ML estimates for real and hypothetical materials (not simulated directly).

ML-r²SCAN with hybrid band edges gives the 4H-SiC–a-AlInO3 interface (remark: a learned potential made the glass; this method failed a lab check) an electron barrier of -1.37 eV.